Machine-learning estimates, not calculations

Task: estimate the estimated r2SCAN result for B(i) in bcc Nb.
Answer: hopping barrier for long-range diffusion 0.96 eV

Task: estimate the ML-estimated HSE06 result for interstitial Te diffusion in HfZrO4 (Pc) (ordered ferroelectric, charge +2).
Answer: migration energy 1.56 eV

Q: What does estimated HSE06 give for interstitial Cr atoms with charge 0 in GaAs (zinc-blende)?
A: The migration enthalpy is 0.57 eV.

Q: What does estimated HSE06 give for Pt migration by the interstitial mechanism in MoS2 (P63/mmc) (bulk 2H, charge +1)?
A: The rate-limiting migration barrier is 0.89 eV.

Q: What does ML-predicted HSE06 give for interstitial Br, q = -1 in hexagonal La2O3?
A: The migration barrier is 0.86 eV.

Q: What does ML-predicted r2SCAN give for interstitial Pd atoms, q = +2 in InP (zinc-blende)?
A: The rate-limiting migration barrier is 0.77 eV.

Task: estimate the ML-r2SCAN result for the interstitial N atom in charge state -1 in In2O3 (Ia-3) (bixbyite).
Answer: hopping barrier for long-range diffusion 1.75 eV

Q: What does ML-estimated HSE06 give for Sn(i), q = +2 in zinc-blende ZnTe?
A: The rate-limiting migration barrier is 1.02 eV.

Q: What does ML-estimated HSE06 give for Cl in interstitial configuration, q = +1 in MgO (rock-salt)?
A: The rate-limiting migration barrier is 1.43 eV.

Task: estimate the surrogate HSE06 result for the +3 state of Bi_i in Al2O3 (C2/m) (θ-phase).
Answer: long-range migration barrier 1.58 eV

Q: What does ML-r2SCAN give for Si_Zn with a neighbouring V_Zn in charge state 0 in ZnS (F-43m) (zinc-blende)?
A: The migration barrier is 2.09 eV.

Task: estimate the ML-estimated HSE06 result for C-site Ru with an adjacent C vacancy [+2] in 3C-SiC.
Answer: kinetic barrier to long-range diffusion 5.99 eV

Q: What does estimated r2SCAN give for the +4 state of Ge in interstitial configuration in litharge-type SnO?
A: The energy barrier for diffusion (excluding formation) is 1.17 eV.

Q: What does estimated r2SCAN give for Fe in interstitial configuration, q = +1 in ZnSe (F-43m) (zinc-blende)?
A: The kinetic barrier to long-range diffusion is 0.37 eV.

Q: What does ML-estimated HSE06 give for Fe migration by the vacancy mechanism in ZnO (P63mc) (wurtzite, on Zn's site, paired with a vacancy of Zn, charge 0)?
A: The migration energy is 1.42 eV.

Task: estimate the ML-estimated HSE06 result for interstitial zinc diffusion in Ga2O3 (C2/m) (β-phase, charge 0).
Answer: migration energy 0.44 eV

Q: What does estimated HSE06 give for the As interstitial [+3] in fluorite CaF2?
A: The hopping barrier for long-range diffusion is 2.03 eV.

Task: estimate the ML-r2SCAN result for vacancy-mediated W_Ni (V_Ni partner) in NiSi (Pnma) (orthorhombic).
Answer: activation energy for migration 2.54 eV

Q: What does surrogate HSE06 give for diffusing Fe interstitials [+3] in HfO2 (polar orthorhombic)?
A: The long-range migration barrier is 3.02 eV.

Task: estimate the estimated HSE06 result for mobile interstitial Cu in charge state +1 in orthorhombic YF3.
Answer: migration barrier 1.09 eV

Q: What does estimated r2SCAN give for Nb(Ga) diffusing via V(Ga) with charge -1 in zinc-blende GaSb?
A: The diffusion barrier is 1.81 eV.

Task: estimate the surrogate r2SCAN result for migration of interstitial La in SiGe (F-43m) (ordered zinc-blende, charge +3).
Answer: rate-limiting migration barrier 1.47 eV

Task: estimate the ML-estimated r2SCAN result for Sb on the Ge site paired with a Ge vacancy in charge state 0 in germanium.
Answer: kinetic barrier to long-range diffusion 0.9 eV

Task: estimate the ML-estimated r2SCAN result for diffusing N interstitials [+3] in GeO2 (rutile).
Answer: migration energy 1.26 eV